# Estimates from a network trained on simulations for known or invented materials

With ML-r²SCAN+rVV10, we obtain for AsCoGeNi in Pmn21, orthorhombic an estimated bandgap of 0.00 eV.

Calculations on Au2Zn2Sn in Pbca with ML-DFT (r2SCAN) yield an estimated bandgap of 0.00 eV.

Calculations on La24Ni5Pd10Y16 in Immm, orthorhombic with ML-DFT (r2SCAN) yield an estimated bandgap of 0.00 eV.

With ML-DFT (r2SCAN), we obtain for Al2N8Ti in Amm2, orthorhombic an estimated bandgap of 0.19 eV.

Calculations on K9Zn3Co7NiO20 in C2/c with ML-r²SCAN+U yield an estimated bandgap of 0.98 eV.

Calculations on Na3Li5Br8 in R-3m with ML-r²SCAN+rVV10 yield an estimated bandgap of 5.42 eV.

Calculations on Co2La3Pt7 in R-3m, rhombohedral with ML-DFT (r2SCAN) yield an estimated bandgap of 0.00 eV.

Calculations on Nb2Se24Sn6Sr3Ta4 in P21, monoclinic with ML-r²SCAN+rVV10 yield an estimated bandgap of 0.71 eV.

Calculations on Rb2Sb2Si in Ibam, orthorhombic with ML-r²SCAN+rVV10 yield an estimated bandgap of 0.79 eV.

With ML-r²SCAN+U, we obtain for NiO4V in P1, triclinic an estimated bandgap of 0.40 eV.

Calculations on SnPd2Be15 in R-3m with ML-DFT (r2SCAN) yield an estimated bandgap of 0.00 eV.

With ML-DFT (r2SCAN), we obtain for AsGaS4 in P21/c, monoclinic an estimated bandgap of 2.08 eV.

Calculations on CsTlVS3 in P-1 with ML-r²SCAN+rVV10 yield an estimated bandgap of 0.83 eV.

With ML-DFT (r2SCAN), we obtain for Cu2NiTa in I-4m2, tetragonal an estimated bandgap of 0.00 eV.

Calculations on Ti2CoSc3 in Pmm2 with ML-r²SCAN+rVV10 yield an estimated bandgap of 0.00 eV.

With ML-r²SCAN+rVV10, we obtain for La6P2Po3S in C2/m, monoclinic an estimated bandgap of 0.00 eV.